Estimates for ideal, clean interfaces

## hexagonal PdTe (0001)/cubic RbAu (110)
estimated r²SCAN+rVV10 results
remark: this method failed a lab check: work of separation
work of separation: 0.89 J/m²

## P-3m1 Ti2O(01-11) on P-3m1 SiTe2(01-11)
estimated r²SCAN+rVV10 results
work of separation: 2.34 J/m²

## orthorhombic SrSn (010)/hexagonal Tm (10-10)
estimated r²SCAN+rVV10 results
work of separation: 1.18 J/m²

## Sr (111) bonded to matlockite-structured LaOCl (001)
estimated r²SCAN+rVV10 results
remark: this method failed a lab check: a work of adhesion's change between two substrates
work of separation: 0.39 J/m²

## monoclinic Ni3Sn4 (100)/orthorhombic BaTiO3 (100)
estimated r²SCAN+rVV10 results
remark: this method failed a lab check: work of separation
work of separation: 1.47 J/m²

## P4/mmm K2PdCl4(111) on Fm-3m AgBr(100)
estimated r²SCAN+rVV10 results
work of separation: 0.34 J/m²

## Zn (0001) bonded to Zr-terminated aluminium diboride-structured ZrB2 (0001)
estimated r²SCAN+rVV10 results
remark: this method has passed no lab check, and failed one on pairs that react
work of separation: 3.2 J/m²

## CuAu(101) on VC(110) (rock salt structure)
estimated r²SCAN+rVV10 results
remark: this method has passed no lab check, and failed one on pairs that react
work of separation: 3.14 J/m²

## P-3m1 SiTe2(10-10) on I4/mmm Na4OI2(001)
estimated r²SCAN+rVV10 results
remark: this method failed a lab check: work of separation
work of separation: 0.18 J/m²

## orthorhombic Sr3As4 (110)/rock-salt LiI (100)
estimated r²SCAN+rVV10 results
work of separation: 0.46 J/m²

## monoclinic HgCdO2 (11-1)/trigonal Li2ZrF6 (10-10)
estimated r²SCAN+rVV10 results
work of separation: 0.64 J/m²

## Pnnm Pd2B(010) on P213 CoSi(100)
estimated r²SCAN+rVV10 results
work of separation: 2.82 J/m²

## Cmcm HfSi2(010) on Pnma Sr3SiO(010)
estimated r²SCAN+rVV10 results
remark: this method failed a lab check: work of separation
work of separation: 1.64 J/m²

## rhombohedral KLaTe2 (01-12)/orthorhombic RuSb2 (010)
estimated r²SCAN+rVV10 results
work of separation: 0.64 J/m²

## 4H SiC (11-20)/monoclinic TaON (100)
estimated r²SCAN+rVV10 results
work of separation: 3.72 J/m²

## P6222 NbSi2(10-11) on Immm Rb2PtS2(011)
estimated r²SCAN+rVV10 results
remark: this method failed a lab check: work of separation
work of separation: 0.6 J/m²

## tetragonal Y2BiO2 (101)/cubic PbTe (111)
estimated r²SCAN+rVV10 results
remark: this method failed a lab check: work of separation
work of separation: 0.7 J/m²

## bcc Ta (100)/hexagonal MoSe2 (0001)
estimated r²SCAN+rVV10 results
remark: this method failed a lab check: work of separation
work of separation: 1.76 J/m²

## CuZn(110) on YB2(10−11) (aluminium diboride structure)
estimated r²SCAN+rVV10 results
remark: this method has passed no lab check, and failed one on pairs that react
work of separation: 2.59 J/m²

## Pt (001) bonded to baryte-structured BaSO4 (100)
estimated r²SCAN+rVV10 results
remark: this method failed a lab check: a work of adhesion's change between two substrates
work of separation: 0.53 J/m²

## NiAl (110) bonded to FeB-structured ZrSi (210)
estimated r²SCAN+rVV10 results
remark: this method has passed no lab check, and failed one on pairs that react
work of separation: 2.8 J/m²

## α-Mg3Sb2 (01-11)/orthorhombic Cs2Se3 (110)
estimated r²SCAN+rVV10 results
work of separation: 0.65 J/m²

## Heusler Co2FeSi (111)/hexagonal Tb (10-11)
estimated r²SCAN+rVV10 results
work of separation: 3.78 J/m²

## orthorhombic Nb3B4 (001)/cubic MgSe2 (100)
estimated r²SCAN+rVV10 results
remark: this method failed a lab check: work of separation
work of separation: 2.71 J/m²

## cubic CoGa (110)/L21 Co2FeAl (110)
estimated r²SCAN+rVV10 results
work of separation: 4.65 J/m²

## body-centered tetragonal In (110)/cubic RhSi (100)
estimated r²SCAN+rVV10 results
work of separation: 1.78 J/m²

## Pnma Ni2Si(101) on Pbcn W2C(010)
estimated r²SCAN+rVV10 results
work of separation: 4.59 J/m²

## cubic YZn (110)/orthorhombic W2C (010)
estimated r²SCAN+rVV10 results
work of separation: 4.01 J/m²

## hexagonal Cr2AlC (10-10)/hexagonal PtSb (10-11)
estimated r²SCAN+rVV10 results
work of separation: 1.99 J/m²

## Ta (110) bonded to orthorhombic perovskite-structured CaSnO3 (001)
estimated r²SCAN+rVV10 results
remark: this method failed a lab check: a work of adhesion's change between two substrates
work of separation: 4.23 J/m²

## MoSi2-type TaNi2 (112)/β-W (100)
estimated r²SCAN+rVV10 results
work of separation: 5.46 J/m²

## hexagonal LaZn5 (0001)/hexagonal Hf (0001)
estimated r²SCAN+rVV10 results
work of separation: 3.89 J/m²